# Surrogate-model predictions for real and hypothetical materials (not simulated directly)

[ML-hybrid DFT (HSE06)] hexagonal molybdenum disulphide (P63/mmc, hexagonal), Co atom occupying a Mo lattice site (Co_Mo) (remark: further charges may be stable): (−1/0) defect level above the top of the valence band = 0.49 eV
[ML-hybrid DFT (HSE06)] monoclinic Ca2GaTaO6 (P21/m, monoclinic), Ta vacancy defect (v_Ta) (remark: further charges may be stable): (−1/0) defect level above the top of the valence band = 1.68 eV